Surrogate-model predictions

- monoclinic HfO2, Nb at a site normally held by Hf and the Cr_i defect side by side: surrogate HSE06 binding energy (positive if they attract) (Nb_Hf(-1) + Cr_i(0) → Nb_Hf–Cr_i(-1)) 0.59 eV
- diamond cubic Si (Fd-3m), Na_i-O_i complex: ML-estimated HSE06 binding energy of the neutral pair 0.35 eV
- beta-Ga2O3 (C2/m), substitutional Y on the Ga sublattice beside substitutional I on the O sublattice: ML-estimated HSE06 binding energy (positive if they attract) (I_O(+1) + Y_Ga(0) → I_O–Y_Ga(+1)) -0.03 eV
- 4H-SiC, Mg on Si's site next to interstitial Fe: ML-estimated HSE06 pair binding energy at total charge +2 1.48 eV
- wurtzite GaN, nearest-neighbor pair of an extra, interstitial gallium atom and a Hf_Ga substitution: ML-HSE06 fixed-charge binding energy for Hf_Ga(+1) + Ga_i(+1) → Hf_Ga–Ga_i(+2) -0.09 eV